Compound, Symmetry, System, Theory, Formation energy [eV]
NbNi6W, "P-3m1, trigonal", "neutral missing W atom (VW), W-rich", ML-DFT (r2SCAN), 1.00
Bi3PSe2, "C2/c, monoclinic", "neutral missing Se atom (VSe), Se-rich", ML-r2SCAN+rVV10, 0.99
TaMnPd, P-62m, "neutral Ta vacancy, Ta-rich", ML-DFT (r2SCAN), 2.23
Ba4LaSbTe4, "I4/mmm, tetragonal", "neutral missing Te atom (VTe), Te-rich", ML-r2SCAN+rVV10, 4.36
SeTeTi, "P2_1/m, monoclinic", "neutral missing Se atom (VSe), Se-rich", ML-r2SCAN+rVV10, 2.66
GaHg2Sn, "I-42d, tetragonal", "neutral missing Ga atom (VGa), Ga-rich", ML-DFT (r2SCAN), 0.31
Li2HgGeTe4, I-42m, "neutral Hg vacancy, Hg-rich", ML-r2SCAN+rVV10, 1.69
O3TiY, "Pnma, orthorhombic", "neutral missing O atom (VO), O-rich", ML-DFT (r2SCAN), 6.58
langasite-type SNGS, -, "neutral missing O atom (VO), O-rich", ML-DFT (r2SCAN), 4.82
C4MoTaTi2, "P6_3/mmc, hexagonal", "neutral missing Mo atom (VMo), Mo-rich", ML-DFT (r2SCAN), 2.89
LaNi3, P3m1, "neutral Ni vacancy, Ni-rich", ML-DFT (r2SCAN), 0.38
CdGeRb2Te4, "I-42m, tetragonal", "neutral missing Te atom (VTe), Te-rich", ML-r2SCAN+rVV10, 1.53
TiNb2Rh9, P4/mmm, "neutral Ti vacancy, Ti-rich", ML-DFT (r2SCAN), 4.82
GaGe2Nb3O11, "Pc, monoclinic", "neutral missing O atom (VO), O-rich", ML-DFT (r2SCAN), 4.55
Hf2Ni12P7, "P-6, hexagonal", "neutral missing P atom (VP), P-rich", ML-DFT (r2SCAN), 1.68
perovskite erbium chromite, -, "neutral missing Er atom (VEr), Er-rich", ML-r2SCAN+U, 10.97
Ba6Fe25Te27, "P-4m2, tetragonal", "neutral missing Ba atom (VBa), Ba-rich", ML-DFT (r2SCAN), 3.40
Ba2Cu3Nb8O24Sr3, "P-43m, cubic", "neutral missing O atom (VO), O-rich", ML-DFT (r2SCAN), 5.86
NbB, Cmcm, "neutral Nb vacancy, Nb-rich", ML-DFT (r2SCAN), 4.89
O5TiY2, "Pnma, orthorhombic", "neutral missing Y atom (VY), Y-rich", ML-DFT (r2SCAN), 14.21
CaN4Zr3, "Pnnm, orthorhombic", "neutral missing N atom (VN), N-rich", ML-DFT (r2SCAN), 3.80
Al5S7, "C2/m, monoclinic", "neutral missing Al atom (VAl), Al-rich", ML-DFT (r2SCAN), 0.11
NiSnY, "P6_3/mmc, hexagonal", "neutral missing Y atom (VY), Y-rich", ML-DFT (r2SCAN), 3.56
Ba2O6ScW, "R-3, rhombohedral", "neutral missing O atom (VO), O-rich", ML-r2SCAN+U, 6.41